Estimates, from a fitted model

Columns: ML-estimated static dielectric constant; ML-estimated fundamental band gap [electron volts]; ML-estimated Young's modulus [GPa]
Ga0.95B0.05N = 10.2 3.4 291
As3 Cu4 K1 O12 = 8.0 2.6 85
CuO0.92Se0.08 = 10.2 1.6 61
BaCrTeO6 = 11.7 1.8 106
Mg2C = 15.3 1.6 196
Fe1 Mn2 O10 Tb3 = 19.0 1.5 209
Cd2.82Zn0.18P2 = 20.1 0.77 64
Ca2 O5 S3 Sb2 Tb2 = 22.3 2.4 81
Ca0.79Sr0.21MnO3 = 36.3 1.5 248
Mg1 Na2 O6 Ru2 = 13.1 0.74 122
Ba1 O4 Sb2 = 10.9 3.3 41.4
B4 O14 Rb6 Si1 Y2 = 8.0 5.3 71
Sc0.15Al0.85N = 12.3 5.3 262
Ca1 Li3 Nb3 O12 Zr1 = 43.1 3.9 174
Ca1 Nb2 O8 Zr1 = 26.1 4.3 157
Ba3 Nd1 O6 Rh1 (space group R-3c) = 17.8 2.2 126
CoNiTeO6 = 12.2 1.4 193
Ni3 O17 Pb3 Sn2 Sr4 = 14.8 2.0 142
Cu2 K2 O3 = 7.9 1.3 57
B1 Cr1 O6 Tm1 = 10.5 2.5 112
Nd1 O3 Pr1 (space group Pnma) = 25.9 4.7 156
Co1 O2 Rb1 = 9.1 1.4 72
Bi2 Cd2 Ho2 O5 Te3 = 37.0 1.1 73
SrS2H2O8 = 7.5 8.1 48.2